Compound & Symmetry & Case & Theory & k_L (no isotope scattering) [W/m-K] \\
\hline
Tb2O2Te & C2/m, No. 12 & calculated at 300 K & ML-r2SCAN+rVV10 & 7 \\